formula & symmetry & case & theory & remark & result \\
\hline
gadolinium fluoride (GdF$_{3}$) & R$\bar{3}$c & (10$\bar{1}$4) surface plane, from the bulk band edges & ML-r²SCAN & - & ionization potential 9.77 eV \\
La4 S1 Sb3 (121) & P2/c & - & ML-r²SCAN & - & surface energy 0.55 J/m² \\
Bi7 Ca3 Cu2 (0001) & R$\bar{3}$m & - & ML-r²SCAN & - & surface energy 0.28 J/m² \\
Ti & P63/mmc & dilute Cu solute & ML-r²SCAN & - & heat of solution from its element 0.38 eV \\
Hg1 Li1 O8 Pu2 (061) & Cmmm & - & ML-r²SCAN & - & ionization potential 6.66 eV \\
InLa2Sb3 & Cc & Sb on La's site, in the growth that favours it most & ML-r²SCAN+rVV10 with HSE06 band edges & further charges may be stable & formation energy with Fermi level in mid gap 1.45 eV \\
TaSi2Ag2Sn & P213 & - & ML-r²SCAN+rVV10 & - & shear modulus 39.0 GPa \\
Al$_{3}$Cr gate electrode on a-Al$_{2}$O$_{3}$ & - & - & ML-r²SCAN & a learned potential made the glass & unrelaxed work of separation 1.36 J/m² \\